Machine-learning estimates, not calculations

With ML-estimated r²SCAN+rVV10, we obtain for an AlAs(111)B/ZnSe(111)A junction an ideal work of separation (W_sep) of 2.1 J m⁻².
With ML-estimated r²SCAN+rVV10, we obtain for a GaF3(0001)/trigonal SiO2(10-10) junction an ideal work of separation (W_sep) of 2 J m⁻².
Calculations on P4/mbm YB4(100) on P63/mcm Hf5Ge3(0001) with ML-estimated r²SCAN+rVV10 yield an ideal work of separation (W_sep) of 4 J m⁻².
With ML-estimated r²SCAN+rVV10, we obtain for a Tm(10-11)/PdGe(111) junction an ideal work of separation (W_sep) of 3.6 J m⁻².
Calculations on a Mg(10-11)/MgF2(110) junction with ML-estimated r²SCAN+rVV10 (remark: this method failed a lab check: work of separation) yield an ideal work of separation (W_sep) of 0.7 J m⁻².
With ML-estimated r²SCAN+rVV10, we obtain for a MgSiN2(010)/B6P(10-11) junction an ideal work of separation (W_sep) of 2.4 J m⁻².
Calculations on Fd-3m ZnFe2O4(100) on C2/m Ga2O3(100) with ML-estimated r²SCAN+rVV10 yield an ideal work of separation (W_sep) of 1.4 J m⁻².
Calculations on a Hf3AlN(021)/Pt2Ge3(201) junction with ML-estimated r²SCAN+rVV10 yield an ideal work of separation (W_sep) of 3.5 J m⁻².
Calculations on Fdd2 Au2O3(010) on P21/c TaON(111) with ML-estimated r²SCAN+rVV10 yield an ideal work of separation (W_sep) of 1.9 J m⁻².
With ML-estimated r²SCAN+rVV10, we obtain for an Ag3Sn(100)/Hf3Al3C5(0001) junction an ideal work of separation (W_sep) of 2.3 J m⁻².
Calculations on a RuO2(110)/Cs2P3(111) junction with ML-estimated r²SCAN+rVV10 (remark: this method failed a lab check: work of separation) yield an ideal work of separation (W_sep) of 0.8 J m⁻².
With ML-estimated r²SCAN+rVV10, we obtain for a ZrB2(0001)/TmAu(110) junction an ideal work of separation (W_sep) of 3.6 J m⁻².
Calculations on a RuAl(100)/NiSb2(010) junction with ML-estimated r²SCAN+rVV10 yield an ideal work of separation (W_sep) of 3.7 J m⁻².
Calculations on a TiC(100)/Sr2B2O5(001) junction with ML-estimated r²SCAN+rVV10 (remark: this method failed a lab check: work of separation) yield an ideal work of separation (W_sep) of 0.7 J m⁻².
With ML-estimated r²SCAN+rVV10, we obtain for a Mo3Si(111)/SrF2(111) junction (remark: this method failed a lab check: work of separation) an ideal work of separation (W_sep) of 1.4 J m⁻².
Calculations on a trigonal GeO2(01-11)/Sr3SiO(010) junction with ML-estimated r²SCAN+rVV10 yield an ideal work of separation (W_sep) of 3 J m⁻².